These notes report only estimates from a machine-learned model of what the named methods would give, not calculations or measurements. Some random noise has been added.

The sequential binding energy (energy with which the preformed neutral cluster holds one further neutral interstitial) that estimated HSE06 assigns to the Ag_i defect attached to a dopant-vacancy complex of composition MgV in diamond cubic Si (Fd-3m) is 3.15 eV.
Using estimated HSE06, we find that the total binding energy (fully separated minus clustered, neutral charge states throughout) for a vacant site bordered by one Bi and one Be in substitutional positions in diamond cubic elemental silicon (Fd-3m) is 4.07 eV.
In estimated HSE06, the binding energy (neutral pair from neutral constituents, energy released on pairing) associated with Hf on Ge's site next to interstitial Ag in diamond-cubic Ge (Fd-3m) is 2.0 eV.
The value we adopt for the estimated HSE06 interstitial-to-cluster binding energy of a complex of one vacancy and four Mg on adjoining lattice sites in germanium with one Cr atom in an interstitial position attached (remark: all defects neutral) is about 2.27 eV.
The estimated HSE06 functional places the pair binding energy (neutral pair from neutral constituents, energy cost of separating the pair) for a defect pair of silicon-site zirconium and silicon-site cobalt (Zr$_{Si}$–Co$_{Si}$) in zinc blende Si$_{0.5}$Ge$_{0.5}$ (chemically ordered alloy) at about 0.93 eV.
For the vacancy-dopant cluster binding energy (amount by which the neutral cluster lies below all its isolated neutral parts) of a monovacancy with one Sb and two Be substituted in its first shell in diamond-cubic Ge, estimated HSE06 yields 3.10 eV.
Property: pairing energy for neutral defects (energy released on pairing); system: the complex formed by the nickel interstitial and fluorine on the germanium site (Ni_i–F_Ge) in zinc blende Si0.5Ge0.5 (atomically ordered alloy); estimated HSE06 value: about 2.15 eV.
Note that the estimated HSE06 pair binding energy for neutral pair from neutral constituents (positive if bound) for the Ni–C complex (Ni_{Ge}–C_{i}) in Ge is 1.9 eV.
If you need the interstitial binding energy (relative to the existing neutral cluster and a distant neutral interstitial, positive if bound) for an extra Cl atom between lattice sites bound to a cluster of three B substituted next to a vacancy in diamond-cubic Ge (Fd-3m, #227), estimated HSE06 gives about 4.3 eV.
When Ba on a lattice site neighboring a Mn interstitial defect in elemental silicon-I is treated with estimated HSE06, the binding energy for neutral pair from neutral constituents (> 0 is attractive) is about 2.30 eV.
For S on the Ge site adjacent to vanadium on the Si site in zinc-blende Si₀.₅Ge₀.₅ (F4̄3m, #216, ordered alloy phase), the binding energy (positive if they attract) (between neutral defects) expected from estimated HSE06 is 1.83 eV.
Within the estimated HSE06 approximation, the interstitial-to-cluster binding energy for a complex of one vacancy and four C on adjoining lattice sites in diamond-cubic Ge after capturing one B atom in an interstitial position (remark: all defects neutral) takes the value about 3.76 eV.
In estimated HSE06, the binding energy (positive = bound) for neutral defects associated with the gallium–indium complex (Ga_Si–In_Si) in Si is about 0.1 eV.
